- VNi<sub>3</sub>/AlGaN<sub>2</sub>(000-1) contact: ML-r2SCAN areal energy density of the interface 2.02 J/m^2
- Rh<sub>2</sub>Ge/diamond(110) contact: ML-r2SCAN areal energy density of the interface 4.25 J/m^2
- VRh/4H-SiC(0001) contact: ML-r2SCAN areal energy density of the interface 0.56 J/m^2
- HfW<sub>2</sub>/AlSb(001) contact: ML-r2SCAN areal energy density of the interface 0.94 J/m^2
- La<sub>4</sub>Rh<sub>3</sub>/GaN(0001) contact: ML-r2SCAN areal energy density of the interface 0.84 J/m^2
- Nb6C5 on AlGaN2(0001): ML-r2SCAN areal energy density of the interface 0.08 J/m^2
- MoSi2 on BeTe(110): ML-r2SCAN areal energy density of the interface 2.11 J/m^2
- ScPt3 on GaN(10-10): ML-r2SCAN areal energy density of the interface 1.15 J/m^2